* ordered HgIn0.25Ga1.75O4 (Pmc2_1): ML-r2SCAN+rVV10 bulk modulus 170 GPa
* Ba4Bi3La4P3 (Amm2): ML-r2SCAN+rVV10 bulk modulus 43.8 GPa